Neural-network predictions for real and hypothetical materials (not calculations).

[ML-r2SCAN] amorphous Zr62Al21Ti17 (remark: a learned potential made the glass): formation energy = -0.08 eV/atom
[ML-r2SCAN] hafnium diphosphide (HfP2) (Pnma), hafnium–phosphorus anti-site defect pair, charge: 0: energy to exchange two nearby atoms = 3.48 eV
[ML-r²SCAN+rVV10] LiInSe2 (Pna21) (remark: without LO-TO splitting): highest zone-center phonon frequency = 354 cm⁻¹
[ML-r2SCAN] HfGa3 on H-terminated diamond(110): interface energy = 0.37 J/m²